# Machine-learning estimates for materials that may not exist

1. Mn₁₂ZnCo₁₁P₂O₅₀ (space group #148): ML-r²SCAN+U vibrational free energy at 50 K 82 meV atom⁻¹